Estimated by a model fitted to DFT

W (100) (Im-3m) deposited on BAs (100) (F-43m) by ML-predicted r2SCAN+rVV10 (remark: this method failed a lab check: work of separation) -> work of separation 4.3 J/m²
Ti2AlN (0001) (P63/mmc) deposited on C (100) (Fd-3m) by ML-predicted r2SCAN+rVV10 (remark: this method failed a lab check: work of separation) -> work of separation 6.1 J/m²
MgAl2O4 (111) (Fd-3m) deposited on LaBO3 (011) (Pnma) by ML-predicted r2SCAN+rVV10 -> work of separation 2.8 J/m²
NbGa3 (001) (I4/mmm) deposited on NaCl (100) (Fm-3m) by ML-predicted r2SCAN+rVV10 (remark: this method failed a lab check: work of separation) -> work of separation 0.8 J/m²
Mn2Au (110) (I4/mmm) deposited on CdS (10-10) (P63mc) by ML-predicted r2SCAN+rVV10 (remark: this method failed a lab check: work of separation) -> work of separation 1.1 J/m²
I4/mcm Cr5B3(001) on F-43m AlP(100) by ML-predicted r2SCAN+rVV10 (remark: this method failed a lab check: work of separation) -> work of separation 4.5 J/m²
CuAl (001) (C2/m) deposited on PtAl (111) (P213) by ML-predicted r2SCAN+rVV10 -> work of separation 3.5 J/m²
Au (100) (Fm-3m) deposited on PdSi (011) (Pnma) by ML-predicted r2SCAN+rVV10 -> work of separation 2.5 J/m²
CoPt (100) (P4/mmm) deposited on Lu (10-11) (P63/mmc) by ML-predicted r2SCAN+rVV10 -> work of separation 4.9 J/m²
ZrMo2 (111) (Fd-3m) deposited on CaMg2Sb2 (0001) (P-3m1) by ML-predicted r2SCAN+rVV10 (remark: this method failed a lab check: work of separation) -> work of separation 2.4 J/m²
I-42d MgSiAs2(101) on P-4m2 AlInAs2(100) [zincblende (110)] by ML-predicted r2SCAN+rVV10 -> work of separation 1 J/m²
CoGa (110) (Pm-3m) deposited on Ag (100) (Fm-3m) by ML-predicted r2SCAN+rVV10 -> work of separation 2.3 J/m²
TiSi2 (001) (Cmcm) deposited on TlInTe2 (110) (I4/mcm) by ML-predicted r2SCAN+rVV10 (remark: this method failed a lab check: work of separation) -> work of separation 1 J/m²
Sc2C (0001) (P-3m1) deposited on Al2O3 (0001) (R-3c) by ML-predicted r2SCAN+rVV10 (remark: this method failed a lab check: work of separation) -> work of separation 1.9 J/m²
YGa2 (10-11) (P6/mmm) deposited on CrB (111) (Cmcm) by ML-predicted r2SCAN+rVV10 -> work of separation 2.8 J/m²
Ta6S (10-1) (C2/c) deposited on TbMg (110) (Pm-3m) by ML-predicted r2SCAN+rVV10 -> work of separation 2.6 J/m²